Estimates from a network trained on simulations for possibly hypothetical materials

ML-DFT-r2SCAN run on Pb2SrO3 (Cmc21), (110) surface finished: ionization energy = 4.63 eV